Q: What does ML-r²SCAN give for B38Mn3Ni59 glass (remark: a learned potential made the glass; the modulus is about 15% above a fully relaxed glass's)?
A: The Young's modulus (Y) is 168 GPa.

Q: What does ML-r²SCAN give for BaB2Se4 (Imm2, No. 44)?
A: The static dielectric constant ε_0 is 9.3.